# Properties predicted by machine learning for materials that may not exist (not calculations)

ML-r2SCAN with HSE06's shift gives amorphous SnO2-HfO2 (37 mol% HfO2, balance SnO2) (remark: a learned potential made the glass; this method failed a lab check) a predicted optical band gap (Tauc) of 3.22 eV.

ML-r2SCAN+rVV10 with HSE06 band edges predicts that Pm-3m ScF3(100) on P-4m2 AlInSb2(100) [zincblende (110)] has a valence band lineup (film measured from the substrate) of -6.72 eV.

ML-r2SCAN+rVV10 predicts that bilayer MnSe2 (remark: this method failed a lab check) has a work of separation of 0.316 J m-2.

ML-r²SCAN gives Mg in Pt at 550 K a ΔG_seg (bulk → GB) of 0.02 eV.

ML-r2SCAN and HSE06 gives CuF6Mg2 in P42/mnm, #136 an electronic dielectric constant of 2.07.

ML-r2SCAN+rVV10 gives BiKSTe in P4/nmm, #129 a G-modulus of 19.9 GPa.

ML-r²SCAN predicts that AgIn2KTe4 in I-42d, #122 (temperature: 300) has a r2SCAN-BTE orientationally averaged lattice thermal conductivity at room temperature in the isotopically pure limit of 0.48 W m-1 K-1.

ML-r²SCAN predicts that Be3O4Sr in R-3m, #166 has a static dielectric constant ε0 of 9.4.

ML-r2SCAN+rVV10 with HSE06 band edges gives monoclinic Y2MoO6(100)/tetragonal SnO2(100) a valence band lineup (film measured from the substrate) of 0.97 eV.

ML-HSE06 + spin-orbit coupling gives the CdS/InAs0.25P0.75 heterojunction (substrate: In0.25Ga0.75As(001)) (remark: this method failed a lab check) a valence band lineup (first layer measured from the second layer) of -1.14 eV.

ML-r²SCAN gives Ba4F17Y3 in P1, #1 an electronic dielectric constant of 2.43.

ML-r2SCAN with HSE06 band edges gives an Au3Cu/6H-SiC(000-1) Schottky contact (remark: this method failed a lab check) an n-type Schottky barrier of 1.05 eV.

ML-r²SCAN gives the (211) surface of Bi6TeO12 in Pnnm a valence band maximum below the vacuum level of 5.54 eV.

ML-r²SCAN gives Co4Ga5Zn in P4/mmm, #123 a ħω_p of 3.96 eV.

ML-r2SCAN+rVV10 with HSE06 band edges gives orthorhombic P2O5(100)/hexagonal AlN(10-10), lattice match 4 a valence band lineup (film measured from the substrate) of -4.75 eV.

ML-r2SCAN+rVV10 with HSE06 band edges predicts that cubic Mg2Ge(111)/emplectite BiCuS2(100) has a valence band lineup (film measured from the substrate) of 0.85 eV.

ML-r2SCAN+rVV10 with HSE06 band edges predicts that hexagonal MoS2(0001)/orthorhombic CaBr2(010) has a valence band lineup (film measured from the substrate) of 2.19 eV.

ML-r2SCAN+rVV10 with HSE06 band edges gives orthorhombic InS(100)/cubic SrO(100) a valence band lineup (film measured from the substrate) of -1.40 eV.

ML-HSE06 gives the (100) surface of CoFO3Sr2 in P4/nmm, #129 (from the bulk band edges) a valence band maximum below the vacuum level of 4.76 eV.

ML-r2SCAN+rVV10 gives amorphous As50Ta50 (remark: a learned potential made the glass) an elastic modulus (E) of 119 GPa.

ML-r2SCAN+rVV10 with HSE06 band edges predicts that fluorite-type NiSi2(110) deposited on perovskite YCrO3(100), lattice match 2 (remark: this method failed a lab check) has an n-type Schottky barrier of 1.54 eV.

ML-r2SCAN+rVV10 predicts that the (011) surface of Hg2MgSe3 in Imm2, #44 has a valence band maximum below the vacuum level of 5.95 eV.

ML-GGA-PBEsol predicts that In5Sc9Y6Zr20 in P2/m, #10 has an electron-phonon resistivity at 300 K of 185 μΩ-cm.

ML-HSE06 + spin-orbit coupling gives AlAsIn2S2 in I-4m2, #119 a hole eff. mass of 0.49 m_0.

ML-r²SCAN predicts that the (061) surface of AcCuGe in Cmmm, #65 has a γ_surf of 0.95 J m-2.

ML-r2SCAN+rVV10 with HSE06 band edges gives the interface between Na(110) and rock salt-structured LiCl(001) an n-type Schottky barrier of 2.30 eV.

ML-HSE06 + spin-orbit coupling predicts that the AlAs0.8125Sb0.1875/GaAs0.75P0.125Sb0.125 heterojunction (substrate: AlAs(001)) (remark: this method failed a lab check) has a conduction band lineup (second layer measured from the first layer) of -0.01 eV.

ML-r²SCAN predicts that Ru3Ti on amorphous SiO2 (remark: a learned potential made the glass) has a work of separation W_sep without relaxation of 1.49 J m-2.

ML-HSE06 gives Al on Ge's site in AgInGeTe4 in I-4 (remark: further charges may be stable) an acceptor level (0/−1) above Ev of 0.01 eV.

ML-r2SCAN+rVV10 predicts that amorphous Si87Ca13 oxynitride with 13% N (remark: a learned potential made the glass) has an elastic modulus (E) of 83 GPa.

ML-r2SCAN+rVV10 with HSE06 band edges predicts that tetragonal Nb4O5(100) deposited on tetragonal Cu2HgSiTe4(001) (remark: this method failed a lab check) has an n-type Schottky barrier of 0.30 eV.

ML-HSE06 gives Bi12O20Zr in P1, #1 a predicted band gap of 3.44 eV.